Approximate values: calculated results with some random noise added.

Checked the approximate r²SCAN site-energy difference ΔE (Al$_{0.25}$Ga$_{0.75}$N interior − GaN interior) for Te replacing N at the interface between Al$_{0.25}$Ga$_{0.75}$N and the GaN(0001) substrate (2.85 × 10¹⁴ atoms per square centimeter) and got about 0.2 eV.
Modelling In in place of Ge or Si at the interface of Ge on Si(111) (1.95×10¹⁴ per cm²) with approximate HSE, one finds that the partition energy ΔE$_{part}$ (in Ge relative to in Si) is about -0.51 eV.
As for the Ge/Si(110) heterojunction with Al on an interfacial Ge or Si site (1.59 × 10¹⁴ atoms per square centimeter), the partition energy ΔE$_{part}$ (in Ge relative to in Si) with approximate r²SCAN comes out at -0.64 eV.
Question: For sulfur occupying Ge or Si lattice sites at the interface of Si$_{0.75}$Ge$_{0.25}$ on (110)-oriented silicon (1.19 × 10¹⁴ atoms per square centimeter) (remark: the alloy is an ordered stand-in), what is the transfer energy from bulk Si to bulk Si$_{0.75}$Ge$_{0.25}$ in approximate r²SCAN? Answer: about -0.18 eV.
Approximate r²SCAN | Se in place of Ge or Si at the interface of Ge on Si(110) (1.59×10¹⁴ per cm²) | partition energy ΔE$_{part}$ (in Ge relative to in Si) | about -0.2 eV
